ML estimates for materials that may not exist

Crystal, Space group, Case, Functional, Energy to exchange two nearby atoms [eV]
Y2O2S, P-3m1, "O and S on each other's sites, charge: 0", ML-DFT (r2SCAN), 3.67
V2Ru2Ga, Cmcm, "V and Ru on each other's sites, charge: 0", ML-DFT (r2SCAN), 0.22
In6PdAu, I-4, "Pd and In on each other's sites, charge: 0", ML-DFT (r2SCAN), 1.13
Ca5Pt3, I4/mcm, "Ca and Pt on each other's sites, charge: 0", ML-DFT (r2SCAN), 2.99
Ca2Nb2O7, Cmc21, "Nb and Ca on each other's sites, charge: 0", ML-DFT (r2SCAN), 2.58
La3Au2Sb3, P63/mmc, "Au and Sb on each other's sites, charge: 0", ML-DFT (r2SCAN), 2.13
Cu1 Ni1 P1, P4/nmm, "pair of Ni_Cu and Cu_Ni antisite defects, charge: 0", ML-DFT (r2SCAN), 0.60
Ca1 Hf5 Ni1 O18 W2, P1, "pair of Ca_Hf and Hf_Ca antisite defects, charge: 0", ML-DFT (r2SCAN), 1.23